ML estimates for materials that may not exist.

In0.125Ga0.875As0.0625Sb0.9375/GaSb on AlAs0.25Sb0.75(001) by ML-HSE06 with spin–orbit coupling (remark: this method failed a lab check) => conduction band offset ΔEc (positive if lower in the first layer) 0.2 eV
amorphous silicon aluminum titanium oxynitride (Si0.61Al0.34Ti0.05O1.073N0.505) by ML-DFT-r2SCAN (remark: a learned potential made the glass) => per-atom formation energy -2.3 eV atom⁻¹